- LaAl0.75Sc0.25O3/K0.5Na0.5TaO3 on SrTiO3(001): an ML model of a dielectric-dependent hybrid+SOC (remark: this method failed a lab check) VBM of LaAl0.75Sc0.25O3 relative to K0.5Na0.5TaO3 0.18 eV